Estimated by a model fitted to DFT

- monoclinic Ga2O3, substitutional iron on the gallium site paired with substitutional molybdenum on the gallium site: surrogate DFT-HSE06 (remark: shallow levels aren't counted) transition level below conduction band (+2/+1) 2.04 eV
- alpha-Al2O3 [R-3c, rhombohedral], interstitial copper paired with interstitial vanadium: surrogate DFT-HSE06 (remark: shallow levels aren't counted) transition level below conduction band (0/-1) 0.69 eV
- hexagonal GaN, interstitial carbon paired with interstitial oxygen: estimated DFT-HSE06 (remark: shallow levels aren't counted) transition level below conduction band (+2/+1) 1.81 eV